Estimates, from a fitted model

Columns: ML-estimated fundamental band gap [electronvolts]; ML-estimated static dielectric constant; ML-estimated room-temperature thermal conductivity [W/(m K)]
N4Na5Re = 2.3 8.9 3.55
C4F9NaO3S = 6.2 3.61 1.09
AgHgPSe4 = 1.7 14.4 0.53
AlCu2Rb2S4 = 2.7 8.5 0.95
CaCe1.95S4Tb0.05 = 2.1 18.2 1.31
Ge4H6MnO6 [P212121] = 3.5 6.6 2.27
Eu3K3Se7Sn = 1.5 10.5 0.91
YSc0.2Cr0.8O4 = 1.9 12.1 4.25